Rough figures, taken from calculations and perturbed at random

wurtzite GaN, interstitial F and As at a site normally held by N side by side by approximate HSE06 (remark: As_N–F_i can rearrange into a lower defect; F_i can rearrange into a lower defect) → neutral-state association energy 0.93 eV